Estimates, from a fitted model

The room-temperature ML-estimated forbidden gap of Li2Ge2S5 comes to 3.11 eV.

The room-temperature ML-estimated a-axis lattice constant of K1.36Rb1.64Sb2Au3 (R-3m) comes to 6.244 angstroms.

The room-temperature ML-estimated forbidden gap of BaAg2Ge0.15Si0.85Se4 comes to 1.42 eV.

The room-temperature ML-estimated atomic volume of VC0.8N0.2 comes to 9.09 Å³.

The room-temperature ML-estimated relative permittivity of YP2Cl9 comes to 11.

The room-temperature ML-estimated relative permittivity of Ba7Ho6Al2O19 comes to 22.

The room-temperature ML-estimated formation enthalpy of Cl13LaPb3S comes to -1.29 eV/atom.

The room-temperature ML-estimated elastic constant C13 of InAsSe4 comes to 22 GPa.